ML-HSE06 gives RaBeH4 (Ama2, orthorhombic) an estimated band gap of 4.47 eV.